compound  symmetry  method  bare plasma frequency ω<sub>pl</sub> [eV]
CuPd<sub>5</sub>Al<sub>4</sub>  P4/mmm  ML-DFT (r2SCAN)  7.02
Rh<sub>6</sub>CrSc  C2  ML-DFT (r2SCAN)  3.70